Approximate values from a learned model for materials that may not exist (not calculations):

[ML-r2SCAN] YAg contact on AlP(001): interface energy = -0.6 J/m²